Within ML-r²SCAN, trigonal Li<sub>2</sub>Sb<sub>2</sub>Ir<sub>9</sub>PtRh<sub>4</sub> (P3m1) is found to have a ΔE<sub>f</sub> of -0.14 eV atom⁻¹.

Within ML-r²SCAN, Bi3Pd on amorphous HfO2 (remark: a learned potential made the glass) is found to have an unrelaxed W<sub>ad</sub> of 0.17 J/m^2.